ML-r²SCAN with HSE06's shift gives amorphous Hf65Ta27Sr8 oxide (remark: a learned potential made the glass; this method failed a lab check) a predicted Tauc bandgap E_g of 5.01 eV.
ML-r²SCAN with HSE06's shift gives amorphous silicon phosphorus titanium oxide (Si0.51P0.3Ti0.19O2.15) (remark: a learned potential made the glass; this method failed a lab check) a predicted Tauc bandgap E_g of 4.53 eV.
ML-r²SCAN with HSE06's shift gives a-Se-Ge-Sn (24 at.% Ge and 18 at.% Sn, balance Se) (remark: a learned potential made the glass; this method failed a lab check) a predicted Tauc bandgap E_g of 1.21 eV.
ML-r²SCAN with HSE06's shift gives amorphous Si42Ge37Nb21 oxynitride with 47% N (remark: a learned potential made the glass; this method failed a lab check) a predicted Tauc bandgap E_g of 3.29 eV.
ML-r²SCAN with HSE06's shift gives amorphous Ge57Al22Zr21 oxide (remark: a learned potential made the glass; this method failed a lab check) a predicted Tauc bandgap E_g of 4.99 eV.
ML-r²SCAN with HSE06's shift predicts that a-S-Sb-Se (25 at.% Sb and 11 at.% Se, balance S) (remark: a learned potential made the glass; this method failed a lab check) has a predicted Tauc bandgap E_g of 1.62 eV.
ML-r²SCAN with HSE06's shift predicts that amorphous Si87Mg13 oxynitride with 28% N (remark: a learned potential made the glass; this method failed a lab check) has a predicted Tauc bandgap E_g of 5.58 eV.
ML-r²SCAN with HSE06's shift predicts that amorphous Si73W21Ge6 oxide (remark: a learned potential made the glass; this method failed a lab check) has a predicted Tauc bandgap E_g of 4.70 eV.
ML-r²SCAN with HSE06's shift gives amorphous niobium tantalum hafnium oxide (Nb0.46Ta0.33Hf0.21O2.395) (remark: a learned potential made the glass; this method failed a lab check) a predicted Tauc bandgap E_g of 4.33 eV.
ML-r²SCAN with HSE06's shift predicts that amorphous In43W25Ge23Al9 oxide (remark: a learned potential made the glass; this method failed a lab check) has a predicted Tauc bandgap E_g of 3.96 eV.
ML-r²SCAN with HSE06's shift gives amorphous magnesium germanium aluminum oxide (Mg0.47Ge0.43Al0.1O1.48) (remark: a learned potential made the glass; this method failed a lab check) a predicted Tauc bandgap E_g of 4.28 eV.
ML-r²SCAN with HSE06's shift gives amorphous tantalum titanium zirconium tellurium oxide (Ta0.6Ti0.16Zr0.14Te0.1O2.3) (remark: a learned potential made the glass; this method failed a lab check) a predicted Tauc bandgap E_g of 4.32 eV.